Estimated by a model fitted to DFT

We ran surrogate r2SCAN on N atom at an interstitial site in charge state +1 in Y3Al5O12 (garnet) and found that its migration barrier is 1.1 eV. We ran ML-estimated HSE06 on Co in interstitial configuration, q = +1 in rutile TiO2 and found that its activation energy for migration is 0.82 eV. When the F_Se–V_Se complex [+3] in ZnSe [F-43m] (zinc-blende) is calculated with ML-r2SCAN, the diffusion barrier is 1.5 eV. We ran surrogate HSE06 on diffusing Ba interstitials in charge state +2 in AlAs (zinc-blende) and found that its rate-limiting migration barrier is 1.44 eV. We ran estimated r2SCAN on interstitial Mn atoms with charge +2 in rutile GeO2 and found that its diffusion barrier is 0.38 eV. We ran ML-predicted r2SCAN on migration of interstitial Pd in HfO2 [P21/c] (monoclinic, charge +3) and found that its long-range migration barrier is 3.47 eV. We ran ML-HSE06 on Te-site Se with an adjacent Te vacancy carrying total charge -2 in zinc-blende ZnTe and found that its rate-limiting migration barrier is 2.23 eV. We ran ML-predicted r2SCAN on interstitial Ge atoms with charge +1 in zinc-blende GaAs and found that its migration enthalpy is 0.82 eV. When Be migration by the interstitial mechanism in LiTaO3 [R3c] (rhombohedral, charge +2) is calculated with ML-estimated HSE06, the activation energy for migration is 1.01 eV. When the interstitial Co atom with charge 0 in 4H-SiC is calculated with ML-estimated HSE06, the migration barrier is 1.56 eV. We ran ML-predicted r2SCAN on Zr-site B with an adjacent Zr vacancy in the -5 charge state in monoclinic ZrO2 and found that its migration barrier is 2.37 eV. When Mo_Ga + V_Ga complex in the +1 charge state in zinc-blende GaSb is calculated with ML-predicted r2SCAN, the migration barrier is 1.71 eV. We ran estimated r2SCAN on Nb(i), q = +5 in SnO2 [P42/mnm] (rutile) and found that its kinetic barrier to long-range diffusion is 1.1 eV. When O_Ta bound to a nearest-neighbour Ta vacancy in TaN [P-6m2] (WC-type) is calculated with surrogate r2SCAN, the activation energy for migration is 3.79 eV. When Fe substituting Al and migrating via a Al vacancy carrying total charge -4 in Al2O3 (corundum) is calculated with estimated r2SCAN, the migration enthalpy is 2.37 eV. We ran ML-HSE06 on sulfur migration by the interstitial mechanism in GaN [P63mc] (wurtzite, charge +2) and found that its migration barrier is 1.38 eV. When interstitial vanadium diffusion in lanthanum aluminium oxide (LaAlO3) [R-3c] (rhombohedral, 5+ charge state) is calculated with ML-estimated DFT-r2SCAN, the migration barrier is 2.63 eV. We ran ML-r2SCAN on interstitial Hf, q = +1 in SnO [P4/nmm] (tetragonal) and found that its migration barrier is 1.31 eV. We ran estimated r2SCAN on substitutional Lu on the La sublattice diffusing with a La vacancy, q = -3 in hexagonal La2O3 and found that its migration enthalpy is 1.93 eV. When vacancy-assisted Zn on Ti sites (with V_Ti) in TiC (rock-salt) is calculated with surrogate r2SCAN, the migration energy is 4.24 eV. When interstitial Na with charge +1 in YOF [R-3m] (rhombohedral) is calculated with estimated r2SCAN, the energy barrier for diffusion (excluding formation) is 1.62 eV. When Ge_int [+2] in zinc-blende GaP is calculated with ML-estimated r2SCAN, the migration barrier is 1.36 eV. When substitutional As on the Ni sublattice diffusing with a Ni vacancy in Ni (fcc) is calculated with estimated r2SCAN, the hopping barrier for long-range diffusion is 1.2 eV. When interstitial Ge atoms carrying total charge 0 in ZnS (zinc-blende) is calculated with estimated HSE06, the migration enthalpy is 0.74 eV. When Be_i in the +2 charge state in Sc2O3 [Ia-3] (bixbyite) is calculated with ML-estimated r2SCAN, the energy barrier for diffusion (excluding formation) is 1.87 eV. When interstitial Sn diffusion in Si2N2O [Cmc21] (orthorhombic, charge +2) is calculated with surrogate r2SCAN, the migration barrier is 0.87 eV. We ran estimated r2SCAN on F migration by the interstitial mechanism in WS2 [P63/mmc] (bulk 2H, charge +1) and found that its migration energy is 1 eV. We ran estimated r2SCAN on vacancy-assisted Cd on N sites (with V_N) in ZrN (rock-salt) and found that its rate-limiting migration barrier is 3.71 eV. We ran estimated HSE06 on the Cd_In-V_In pair [-4] in bixbyite In2O3 and found that its migration barrier is 2.11 eV. We ran estimated HSE06 on the interstitial Ca atom in charge state +2 in crystalline InGaZnO4, with Ga and Zn ordered in rows and found that its activation energy for migration is 1.09 eV. When vacancy-mediated K_Ge (V_Ge partner) [-1] in germanium is calculated with estimated r2SCAN, the migration enthalpy is 2.06 eV. We ran ML-r2SCAN on interstitial W atoms [+6] in YF3 [Pnma] (orthorhombic) and found that its kinetic barrier to long-range diffusion is 2.83 eV.